# Output of a DFT surrogate for known or invented materials (not simulated directly)

compound, method, remark, result
amorphous As23Ge10Se67, ML-r2SCAN+D3, a learned potential made the glass, predicted gap without tail states 1.76 eV
non-crystalline Se₀.₅₁Ge₀.₄₂Si₀.₀₇, ML-r2SCAN+D3, a learned potential made the glass, predicted gap without tail states 1.56 eV
non-crystalline Se₀.₃₆Te₀.₂₇As₀.₂₅Si₀.₁₂, ML-HSE06, a learned potential made the glass, predicted gap without tail states 1.92 eV
non-crystalline Si₀.₆₈Y₀.₂₄Ti₀.₀₈O₁.₈₈, ML-HSE06, a learned potential made the glass, predicted gap with tail states 4.88 eV
non-crystalline SiO₂-MgO-SrO-Ta₂O₅ (molar ratio 47.2:35.9:14.4:2.6), ML-r2SCAN, a learned potential made the glass, predicted gap with tail states 4.31 eV
non-crystalline Te₀.₆Ga₀.₃₃Sb₀.₀₇, ML-r2SCAN+D3, a learned potential made the glass, predicted gap without tail states 1.24 eV
non-crystalline Se₀.₈₆Ge₀.₁₄, ML-HSE06, a learned potential made the glass, predicted gap without tail states 2.33 eV
non-crystalline Si₀.₄₁Al₀.₃₈La₀.₂₁O₁.₇₁, ML-r2SCAN, a learned potential made the glass, predicted gap with tail states 4.33 eV
amorphous S48Si13Se39, ML-r2SCAN+D3, a learned potential made the glass, predicted gap without tail states 2.12 eV
amorphous Sb38Si21S33Se8, ML-r2SCAN+D3, a learned potential made the glass, predicted gap without tail states 1.52 eV
non-crystalline S₀.₅₁Ga₀.₃₄As₀.₁₅, ML-HSE06, a learned potential made the glass, predicted gap without tail states 2.69 eV
non-crystalline Te₀.₆₅As₀.₁₈Se₀.₀₉Ge₀.₀₈, ML-HSE06, a learned potential made the glass, predicted gap without tail states 1.36 eV
non-crystalline silicon tantalum oxynitride (Si₀.₈Ta₀.₂O₁.₂₇₈N₀.₅₄₈), ML-r2SCAN, a learned potential made the glass, predicted gap with tail states 2.43 eV
non-crystalline S₀.₃₂Te₀.₃₁Se₀.₂₁Ge₀.₁₆, ML-r2SCAN+D3, a learned potential made the glass, predicted gap without tail states 1.42 eV
amorphous Si47La46Ti7 oxide, ML-HSE06, a learned potential made the glass, predicted gap with tail states 5.14 eV
non-crystalline Si₀.₆₉La₀.₁₂Mg₀.₁₁Al₀.₀₈O₁.₇₉, ML-HSE06, a learned potential made the glass, predicted gap with tail states 5.68 eV
amorphous Al48Si25Sr18Ti9 oxynitride with 17% N, ML-r2SCAN, a learned potential made the glass, predicted gap with tail states 2.85 eV
non-crystalline Se₀.₅₆As₀.₂₇Sb₀.₁₇, ML-HSE06, a learned potential made the glass, predicted gap without tail states 1.99 eV
non-crystalline Se₀.₇₆Sb₀.₁₃Te₀.₁₁, ML-HSE06, a learned potential made the glass, predicted gap without tail states 1.54 eV
non-crystalline Te₀.₅₄As₀.₃Ge₀.₁S₀.₀₆, ML-r2SCAN+D3, a learned potential made the glass, predicted gap without tail states 1.07 eV
amorphous Si68La32 oxynitride with 38% N, ML-HSE06, a learned potential made the glass, predicted gap with tail states 4.29 eV
non-crystalline silicon magnesium oxynitride (Si₀.₅₃Mg₀.₄₇O₁.₂₇N₀.₁₇₃), ML-HSE06, a learned potential made the glass, predicted gap with tail states 4.56 eV
non-crystalline Se₀.₈Si₀.₁₅Ga₀.₀₅, ML-HSE06, a learned potential made the glass, predicted gap without tail states 2.31 eV
non-crystalline Ga₀.₃₇Se₀.₂₈Ge₀.₂₄Si₀.₁₁, ML-HSE06, a learned potential made the glass, predicted gap without tail states 1.93 eV
non-crystalline Si₀.₈₄Al₀.₁₆O₁.₉₂, ML-HSE06, a learned potential made the glass, predicted gap with tail states 6.16 eV
non-crystalline Ge₀.₉₂Y₀.₀₈O₁.₉₆, ML-r2SCAN, a learned potential made the glass, predicted gap with tail states 3.68 eV
non-crystalline S₀.₃₉Si₀.₃₃Ge₀.₂₈, ML-HSE06, a learned potential made the glass, predicted gap without tail states 2.05 eV
amorphous Si54Sr39La7 oxynitride with 5% N, ML-HSE06, a learned potential made the glass, predicted gap with tail states 4.88 eV
non-crystalline La₀.₆Mg₀.₂₈Si₀.₁₂O₁.₄₂, ML-r2SCAN, a learned potential made the glass, predicted gap with tail states 3.91 eV
non-crystalline Si₀.₅₃Y₀.₃₂La₀.₁₁Mg₀.₀₄O₁.₇₅, ML-r2SCAN, a learned potential made the glass, predicted gap with tail states 4.59 eV
non-crystalline Ge₀.₃₅Se₀.₂₈Si₀.₂₃Te₀.₁₄, ML-r2SCAN+D3, a learned potential made the glass, predicted gap without tail states 1.31 eV
non-crystalline Si₀.₈₁Sc₀.₁₉O₁.₉₁, ML-HSE06, a learned potential made the glass, predicted gap with tail states 5.79 eV